Surrogate-model predictions

Q: What does ML-predicted HSE06 give for Na on Zr's site next to Si on Zr's site in monoclinic ZrO2?
A: The binding energy (attraction positive) for Na_Zr(-1) + Si_Zr(0) → Na_Zr–Si_Zr(-1) is 1.29 eV.

Task: estimate the ML-predicted HSE06 result for the Be_Si-Br_Si complex in 4H-SiC.
Answer: binding energy (positive if they attract) (between neutral defects) 3.87 eV

Task: estimate the estimated HSE06 result for a complex of an interstitial Na atom and K at an interstitial site at nearest-neighbour separation in bixbyite In2O3.
Answer: binding energy (positive if they attract) (K_i(+1) + Na_i(+1) → K_i–Na_i(+2)) -0.22 eV

Task: estimate the estimated HSE06 result for the Cu_Hf-F_i pair in monoclinic HfO2.
Answer: binding energy of the pair in charge state -2 0.98 eV

Q: What does ML-HSE06 give for Ba on Si's site next to Hf on Si's site in α-quartz SiO2?
A: The neutral complex dissociation energy is 1.18 eV.

Task: estimate the ML-HSE06 result for the Al_Mg-P_Mg pair in rock-salt MgO.
Answer: binding energy of the neutral pair 2.06 eV

Task: estimate the estimated HSE06 result for Mg substituting for Ga beside a La atom occupying a Ga site in crystalline InGaZnO4, with Ga and Zn ordered in rows.
Answer: reaction energy gain for La_Ga(0) + Mg_Ga(-1) → La_Ga–Mg_Ga(-1) 0.08 eV

Task: estimate the surrogate HSE06 result for Ga occupying one Hf site adjacent to interstitial Fe in HfZrO4 in Pc (an ordered alloy).
Answer: binding energy (positive if they attract) (Ga_Hf(-1) + Fe_i(+4) → Ga_Hf–Fe_i(+3)) 1.7 eV

Task: estimate the surrogate HSE06 result for hafnium substituting for germanium paired with an extra, interstitial oxygen atom in diamond-cubic Ge in Fd-3m.
Answer: binding energy in the neutral charge state 0.59 eV

Task: estimate the ML-predicted HSE06 result for Hf on Sr's site next to K on Sr's site in tetragonal SrTiO3.
Answer: pair binding energy for a Fermi level at the conduction band's bottom -0.04 eV

Task: estimate the ML-estimated HSE06 result for a single Sb atom replacing B adjacent to the K-on-B substitution in cubic BN.
Answer: binding energy of the complex formed via K_B(0) + Sb_B(+2) → K_B–Sb_B(+2) 1.16 eV

Task: estimate the ML-estimated HSE06 result for the first-neighbour pair formed by Sn substituting for Al and a single Ti atom replacing Al in wurtzite AlN in P63mc.
Answer: charge-neutral pair binding energy 0.66 eV

Q: What does ML-HSE06 give for the Nb_La-La_i complex in rhombohedral LaAlO3?
A: The association energy for Nb_La(-1) + La_i(+1) + e⁻ → Nb_La–La_i(-1) is 2.41 eV.

Task: estimate the estimated HSE06 result for the O_i defect next to one Co atom in an interstitial position in zinc-blende SiGe (an ordered alloy).
Answer: binding energy, neutral complex from neutral partners 0.37 eV

Task: estimate the ML-HSE06 result for a complex of In replacing an Al atom and P substituting for O in θ-Al2O3.
Answer: binding energy (positive if they attract) (In_Al(0) + P_O(+3) → In_Al–P_O(+3)) 0.48 eV

Task: estimate the estimated HSE06 result for the Ga monovacancy directly beside an interstitial Cu atom in wurtzite GaN.
Answer: binding energy for v_Ga(0) + Cu_i(+1) → v_Ga–Cu_i(+1) 2.72 eV